Surrogate-model predictions

Calculations on the N<sub>i</sub>–Sc<sub>Hf</sub> pair in ordered Hf<sub>0.5</sub>Zr<sub>0.5</sub>O<sub>2</sub> [Pc] (an ordered alloy) with ML-predicted HSE06 (remark: shallow levels aren't counted) yield a (+2/+3) level relative to the valence band maximum of 0.86 eV. Calculations on the Fe<sub>i</sub>–P<sub>Zr</sub> pair in monoclinic ZrO<sub>2</sub> with ML-estimated HSE06 (remark: shallow levels aren't counted) yield a (+1/+2) level relative to the valence band maximum of 3.31 eV. Calculations on the Ni<sub>i</sub>–N<sub>i</sub> pair in HfO<sub>2</sub> [Pca2<sub>1</sub>] with surrogate HSE06 (remark: shallow levels aren't counted) yield a (+4/+5) level relative to the valence band maximum of 0.84 eV. With ML-estimated HSE06, we obtain for the H<sub>i</sub>–Li<sub>Si</sub> pair in β-Si<sub>3</sub>N<sub>4</sub> (remark: shallow levels aren't counted) a (−1/0) level relative to the valence band maximum of 1.24 eV. Calculations on Be on Ge's site next to Mg on Ge's site in alpha-quartz GeO2 [P3121] with ML-estimated HSE06 (remark: shallow levels aren't counted) yield a (−4/−3) level relative to the valence band maximum of 4.69 eV. Calculations on vanadium at an interstitial site adjacent to a P atom occupying a Si lattice site in 3C-SiC [F-43m] with ML-estimated HSE06 (remark: shallow levels aren't counted) yield a (+2/+3) level relative to the valence band maximum of 0.65 eV. Calculations on the Co<sub>i</sub>–Sb<sub>Si</sub> pair in diamond cubic Si [Fd-3m] with ML-predicted HSE06 (remark: shallow levels aren't counted) yield a (+1/+2) level relative to the valence band maximum of 0.74 eV. Calculations on C on O's site next to interstitial Fe in beta-Ga2O3 [C2/m] with ML-predicted HSE06 (remark: shallow levels aren't counted) yield a (−1/0) level relative to the valence band maximum of 3.97 eV. Calculations on P on O's site next to interstitial Na in bixbyite In2O3 [Ia-3] with ML-estimated HSE06 (remark: shallow levels aren't counted) yield a (+4/+6) level relative to the valence band maximum of 1.08 eV. Calculations on the Na<sub>i</sub>–Se<sub>N</sub> pair in wurtzite AlN with estimated HSE06 (remark: shallow levels aren't counted) yield a (+1/+2) level relative to the valence band maximum of 4.61 eV. With ML-predicted HSE06, we obtain for the Ti<sub>Ga</sub>–Al<sub>Ga</sub> pair in wurtzite GaN [P6<sub>3</sub>mc] (remark: shallow levels aren't counted) a (0/+1) level relative to the valence band maximum of 2.85 eV. With ML-predicted HSE06, we obtain for the S<sub>Se</sub>–Be<sub>W</sub> pair in 2H-WSe<sub>2</sub> [P6<sub>3</sub>/mmc] (remark: shallow levels aren't counted) a (−3/−2) level relative to the valence band maximum of 1.14 eV. Calculations on the Mg<sub>Sn</sub>–C<sub>Sn</sub> pair in rutile SnO<sub>2</sub> with ML-HSE06 (remark: shallow levels aren't counted) yield a (−1/0) level relative to the valence band maximum of 1.26 eV. With ML-predicted HSE06, we obtain for Cl on S's site next to a vacancy of S in 2H-WS2 [P63/mmc] (remark: shallow levels aren't counted) a (−1/0) level relative to the valence band maximum of 1.28 eV. With surrogate HSE06, we obtain for the As<sub>Ga</sub>–Al<sub>Ga</sub> pair in zinc-blende GaAs [F-43m] (remark: shallow levels aren't counted) a (0/+1) level relative to the valence band maximum of 0.8 eV. Calculations on the Cl<sub>i</sub>–S<sub>O</sub> pair in corundum (Al<sub>2</sub>O<sub>3</sub>) with surrogate HSE06 (remark: shallow levels aren't counted) yield a (0/+1) level relative to the valence band maximum of 3.58 eV.